Estimated by a model fitted to DFT

Within surrogate r²SCAN+rVV10, gallium(III) selenide (010)/HgCdTe<sub>2</sub>(001) [zincblende (100)] is found to have a work per unit area to separate the interface into two free surfaces of 0.29 J/m².
Within surrogate r²SCAN+rVV10, P42/mnm IrO2(100) on I4/mmm TaNi2(110) is found to have a work per unit area to separate the interface into two free surfaces of 4.4 J/m².
Within surrogate r²SCAN+rVV10, Zr<sub>3</sub>Ge(100)/zinc selenide (100) (remark: this method failed a lab check: work of separation) is found to have a work per unit area to separate the interface into two free surfaces of 2.57 J/m².
Within surrogate r²SCAN+rVV10, Pt<sub>3</sub>Ge(101)/iron platinum (101) is found to have a work per unit area to separate the interface into two free surfaces of 3.32 J/m².